| formula | space group | method | remark | highest zone-center phonon frequency [cm-1] |
|---|---|---|---|---|
| ZnW5Se8 | C222 | ML-r2SCAN meta-GGA | without LO-TO splitting | 285 |
| Ti2Co2GaBa | I-42d | ML-r2SCAN meta-GGA | without LO-TO splitting | 298 |
| orthorhombic Sr4SbCl5 | Immm | ML-HSEsol | without LO-TO splitting | 215 |
| tetragonal Ni6Zn2CN | P4/mmm | ML-r2SCAN meta-GGA | without LO-TO splitting | 721 |